# Values estimated by a neural network for real and hypothetical materials (not calculations)

Ac<sub>4</sub>Gd<sub>8</sub>Al<sub>6</sub>O<sub>27</sub> in R3, no. 146
functional: ML-DFT (r2SCAN)
effective hole mass: 3.7 m0

K<sub>3</sub>SbS<sub>5</sub> in P6<sub>3</sub>mc, no. 186
functional: ML-r2SCAN+U
predicted band gap E<sub>g</sub>: 1.88 eV

Ba<sub>0.5</sub>Pb<sub>0.5</sub>Hf<sub>0.75</sub>Sn<sub>0.25</sub>O<sub>3</sub>/LaAlO<sub>3</sub> (substrate: K<sub>0.5</sub>Ag<sub>0.5</sub>NbO<sub>3</sub>(001))
functional: an ML model of a dielectric-dependent hybrid with spin–orbit coupling
remark: this method failed a lab check
barrier height for electrons going from Ba<sub>0.5</sub>Pb<sub>0.5</sub>Hf<sub>0.75</sub>Sn<sub>0.25</sub>O<sub>3</sub> to LaAlO<sub>3</sub>: 0.82 eV

ScAl<sub>2</sub>P in P4/mmm, no. 123
functional: ML-DFT (r2SCAN)
plasma frequency: 6.24 eV

CuGa<sub>3</sub>P<sub>2</sub>Te<sub>2</sub> in P-4m2, no. 115, Ni-for-Ga substitution (Ni<sub>Ga</sub>)
functional: an ML model of the study of a defect (r2SCAN, against HSE06's band edges)
remark: further charges may be stable
formation energy of the defect with the Fermi level at mid-gap, under growth conditions that favour it: 0.77 eV

lanthanum aluminate (LaAlO<sub>3</sub>) in R-3c, no. 167, (10-14) facet, from the bulk band edges
functional: ML-hybrid DFT (HSE06)
IP: 7.49 eV

a-Ge<sub>0.68</sub>Ti<sub>0.32</sub>O<sub>1.11</sub>N<sub>0.6</sub>
functional: ML-hybrid DFT (HSE06)
remark: a learned potential made the glass
predicted bandgap energy with band tails included: 3.13 eV

Co<sub>2</sub>AuZn<sub>3</sub> in Cmmm, no. 65
functional: ML-DFT (r2SCAN)
modulus of elasticity in shear: 56 GPa

double-layer CoPS<sub>3</sub>
functional: ML-r2SCAN+rVV10
remark: this method failed a lab check
work of adhesion (W<sub>ad</sub>): 0.294 J/m2

AlSb<sub>0.125</sub>As<sub>0.875</sub>/Ga<sub>0.75</sub>In<sub>0.25</sub>P (substrate: Ge(110))
functional: ML-HSE06 with spin–orbit coupling
remark: this method failed a lab check
barrier height for electrons going from AlAs<sub>0.875</sub>Sb<sub>0.125</sub> to In<sub>0.25</sub>Ga<sub>0.75</sub>P: 0.21 eV

HgIn<sub>2</sub>TeSe<sub>3</sub> in P1, no. 1, Hg-site vacancy (V<sub>Hg</sub>)
functional: ML-hybrid DFT (HSE06)
remark: further charges may be stable
charge-state transition level (0/-) referenced to the VBM: 0.43 eV

YNbON<sub>2</sub> in P1, no. 1
functional: ML-DFT (r2SCAN)
bulk modulus K: 188 GPa

ZrPu<sub>2</sub>Se<sub>6</sub> in C2/m, no. 12
functional: ML-r2SCAN+rVV10
predicted band gap E<sub>g</sub>: 0.19 eV

VPd<sub>3</sub> deposited on InP(100)
functional: ML-r2SCAN with HSE06 band edges
remark: this method failed a lab check
Schottky barrier height for electrons: 0.41 eV

cubic SrCl<sub>2</sub>(111) on a rock-salt NiO(100) substrate
functional: ML-r2SCAN+rVV10 with HSE06 band edges
barrier height for holes going from SrCl<sub>2</sub> to NiO: -2.26 eV

largely disordered IrSr on a-SiO<sub>2</sub>
functional: ML-DFT (r2SCAN)
remark: a learned potential made the glass
rigid work of separation: 2.81 J/m2